amorphous Ga21Ge17P62 by ML-r2SCAN+rVV10 (remark: a learned potential made the glass) => per-atom formation energy -0.24 eV atom⁻¹
EuFe2Al9 (No. 191) by ML-DFT-r2SCAN => predicted electronic band gap 0.00 eV
Ba4MgAu3 (No. 25) by ML-DFT-r2SCAN => predicted electronic band gap 0.00 eV
Mn4Ni15Ga (No. 123) by ML-DFT-r2SCAN => predicted electronic band gap 0.00 eV
amorphous Ta81Ba19 oxide by ML-r2SCAN with HSE06's shift (remark: a learned potential made the glass; this method failed a lab check) => predicted Tauc bandgap E_g 4.75 eV
Tl5Nb2S4Cl9 (No. 71), carbon at an interstitial site by an ML model of the study of a defect (r2SCAN+rVV10, against HSE06's band edges) (remark: further charges may be stable) => E_f(defect) at E_F = (E_V + E_C)/2 for the most favorable chemical potentials 3.36 eV
a-Si0.82Mg0.18O1.46N0.24 by ML-DFT-r2SCAN (remark: a learned potential made the glass) => predicted band gap (tail states included) 3.87 eV
amorphous In76Sn13Hf11 oxide by ML-r2SCAN+rVV10 (remark: a learned potential made the glass) => per-atom formation energy -2.02 eV atom⁻¹
PbFCl-type barium hydride chloride (001) with a tetragonal magnesium fluoride (100) overlayer by ML-r2SCAN+rVV10 (remark: this method failed a lab check) => work of interfacial separation 0.37 J m-2
CsSc3In2Se6 (No. 2), absolute temperature 300 K by ML-DFT-r2SCAN => monoisotopic lattice thermal conductivity 0.71 W/mK
SrF2 (Fm-3m), F migration by the interstitial mechanism, charge: -1, path: the easiest by ML-r2SCAN on a learned potential's paths => barrier height for migration 0.61 eV
potassium niobate/LaAlxSc1−xO3 (x = 0.5) interface, coherently strained to (001)-oriented AgNbO3 by an ML model of a dielectric-dependent hybrid+SOC (remark: this method failed a lab check) => VBO (KNbO3 − LaAl0.5Sc0.5O3) 0.04 eV
a-Se53As37Ge10 by ML-r2SCAN+rVV10 (remark: a learned potential made the glass) => Young's modulus (Y) 16.1 GPa
interface between Y0.9Ti0.1O1.55 and indium arsenide by ML-r2SCAN with hybrid band edges (remark: a learned potential made the glass; this method failed a lab check) => CBO (Y0.9Ti0.1O1.55 − InAs) 3.20 eV
CuIn2AsTe2 (No. 119) by ML-r2SCAN+rVV10 => hole effective mass 0.49 m0
FeZrVO6 (No. 130) by ML-r2SCAN+U and HSE06 => static dielectric constant κ 48.5